{"formula": "triclinic Au6AgCs9Se10", "sg": "P1, #1", "xc": "ML-G0W0 with spin-orbit coupling", "estimated band gap [eV]": 3.16}